Estimates from a network trained on simulations for real and hypothetical materials (not calculations)

With ML-r2SCAN, we obtain for BiGdO4 in I41/a a first-order pressure coefficient of the electronic gap of 11 meV/GPa.
Calculations on MgScCF in P63mc with ML-r2SCAN yield a first-order pressure coefficient of the electronic gap of 4 meV/GPa.
With ML-r²SCAN+rVV10, we obtain for GeOF2 in Pbcm a first-order pressure coefficient of the electronic gap of -104 meV/GPa.
With ML-r2SCAN, we obtain for W2Nd4PrLiO14 in C2/m (remark: 4f levels left out) a first-order pressure coefficient of the electronic gap of -9 meV/GPa.
With ML-r²SCAN+rVV10, we obtain for C12H16N2O in P-1 a first-order pressure coefficient of the electronic gap of -78 meV/GPa.
With ML-r2SCAN, we obtain for Rb2LiTmB2O6 in Pbcm (remark: 4f levels left out) a first-order pressure coefficient of the electronic gap of 87 meV/GPa.
With ML-r²SCAN+rVV10, we obtain for arsenic(V) fluoride in P212121 a first-order pressure coefficient of the electronic gap of -3 meV/GPa.